Crystal  Method  Remark  Conduction band offset of the second layer with respect to the first layer [eV]
junction between AlxGa1−xSb (x = 0.9375) and AlxGa1−xSb (x = 0.1875) on a (001) GaSb substrate  ML-HSE06 + SOC  this method failed a lab check  -0.29
junction between ZnxMg1−xSe (x = 0.25) and CdS1−xSex (x = 0.1875) on a (001) Zn0.625Cd0.375Se substrate  ML-HSE06 + SOC  this method failed a lab check  -1.06
junction between InP1−xSbx (x = 0.3125) and InP on a (110) InP substrate  ML-HSE06 + SOC  this method failed a lab check  0.00
junction between In0.5Ga0.5As0.9375P0.0625 and InxAl1−xAs (x = 0.3125) on a (001) GaAs substrate  ML-HSE06 + SOC  this method failed a lab check  0.56
In0.9375Ga0.0625As/In0.75Ga0.25As on GaP0.4375Sb0.5625(110)  ML-HSE06 + SOC  this method failed a lab check  0.04
junction between In0.6875Al0.3125As0.5625Sb0.4375 and InxAl1−xSb (x = 0.375) on a (001) InAs substrate  ML-HSE06 + SOC  this method failed a lab check  0.74
junction between In0.875Ga0.125As0.5625P0.4375 and In0.5Al0.5As0.375P0.625 on a (001) In0.3125Al0.6875As0.875P0.125 substrate  ML-HSE06 + SOC  this method failed a lab check  0.70
junction between Si1−xSnx (x = 0.0625) and Si1−xGex (x = 0.5) on a (001) Si0.5Ge0.5 substrate  ML-HSE06 + SOC  this method failed a lab check  0.31
Ge/Zn0.75Mg0.25Se on AlAs0.9375Sb0.0625(001)  ML-HSE06 + SOC  this method failed a lab check  0.16
junction between Hg0.3125Mg0.6875S0.5Te0.5 and In0.75Al0.0625Ga0.1875P on a (001) In0.875Al0.125As substrate  ML-HSE06 + SOC  this method failed a lab check  -0.14
junction between AlAs1−xPx (x = 0.125) and Al0.6875Ga0.3125As0.9375P0.0625 on a (001) AlAs0.9375P0.0625 substrate  ML-HSE06 + SOC  this method failed a lab check  0.20
In0.125Ga0.875As0.125Sb0.875/In0.75Al0.25P on GaSb(001)  ML-HSE06 + SOC  this method failed a lab check  0.04
junction between InxAl1−xSb (x = 0.0625) and In0.75Al0.1875Ga0.0625As0.6875Sb0.3125 on a (001) GaSb substrate  ML-HSE06 + SOC  this method failed a lab check  -1.05
junction between HgxZn1−xTe (x = 0.25) and ZnxCd1−xSe (x = 0.3125) on a (001) InAs substrate  ML-HSE06 + SOC  this method failed a lab check  -0.70
MgS0.8125Te0.1875/Al0.75In0.25As on In0.4375Al0.5625P(001)  ML-HSE06 + SOC  this method failed a lab check  -0.15
junction between GaAs1−xSbx (x = 0.375) and In0.1875Al0.8125As0.75Sb0.25 on a (001) InP substrate  ML-HSE06 + SOC  this method failed a lab check  0.51
In0.5Ga0.5P/Al0.375Ga0.625P on In0.875Al0.125P(001)  ML-HSE06 + SOC  this method failed a lab check  -0.14
junction between In0.1875Al0.6875Ga0.125As and Au on a (110) Ge substrate  ML-HSE06 + SOC  this method failed a lab check  -0.47
junction between MgSe and In0.4375Al0.1875Ga0.375As on a (001) GaAs substrate  ML-HSE06 + SOC  this method failed a lab check  -0.55
In0.1875Al0.8125P/In0.4375Al0.4375Ga0.125As on GaSb(001)  ML-HSE06 + SOC  this method failed a lab check  -0.06
Zn0.375Cd0.625Se/InAs on InP(110)  ML-HSE06 + SOC  this method failed a lab check  -0.28
junction between Ge and Si1−xGex (x = 0.59375) on a (110) GaAs substrate  ML-HSE06 + SOC  this method failed a lab check  -0.08
junction between AlP1−xSbx (x = 0.0625) and AlxGa1−xP (x = 0.75) on a (001) GaP substrate  ML-HSE06 + SOC  this method failed a lab check  0.21
junction between Si1−xGex (x = 0.0625) and InxAl1−xP (x = 0.5625) on a (110) In0.125Ga0.875As substrate  ML-HSE06 + SOC  this method failed a lab check  0.59
junction between GaAs1−xSbx (x = 0.5) and GaAs1−xSbx (x = 0.875) on a (001) InAs substrate  ML-HSE06 + SOC  this method failed a lab check  0.28
junction between In0.6875Ga0.3125As0.4375Sb0.5625 and AlP on a (001) In0.41Al0.59As substrate  ML-HSE06 + SOC  this method failed a lab check  -0.03
junction between InxGa1−xAs (x = 0.1875) and AlxGa1−xSb (x = 0.5625) on a (001) InP substrate  ML-HSE06 + SOC  this method failed a lab check  0.78
GaSb/In0.1875Al0.75Ga0.0625As0.5Sb0.5 on GaSb(001)  ML-HSE06 + SOC  this method failed a lab check  0.23
junction between HgxCd1−xSe (x = 0.5625) and CdSe1−xTex (x = 0.25) on a (001) CdSe0.75Te0.25 substrate  ML-HSE06 + SOC  this method failed a lab check  0.75
AlP0.1875Sb0.8125/In0.0625Al0.9375Sb on In0.75Ga0.25As0.9375Sb0.0625(001)  ML-HSE06 + SOC  this method failed a lab check  0.09
junction between Hg0.125Zn0.4375Cd0.4375S0.4375Te0.5625 and ZnxMg1−xTe (x = 0.3125) on a (001) Zn0.3125Mg0.6875Te substrate  ML-HSE06 + SOC  this method failed a lab check  1.18
junction between GaAs1−xSbx (x = 0.5) and AlAs1−xSbx (x = 0.8125) on a (001) InAs0.25P0.75 substrate  ML-HSE06 + SOC  this method failed a lab check  0.48